These calculated values have been blurred a little, so none is exact

| formula | symmetry | case | method | binding energy (energy cost of separating the pair) for Nb<sub>Hf</sub><sup>•</sup> + Y<sub>Hf</sub>′ → (Nb<sub>Hf</sub>-Y<sub>Hf</sub>)<sup>×</sup> [eV] |
|---|---|---|---|---|
| monoclinic HfO<sub>2</sub> | P2<sub>1</sub>/c | nearest-neighbor Y<sub>Hf</sub>–Nb<sub>Hf</sub> pair | approximate HSE06 | 0.21 |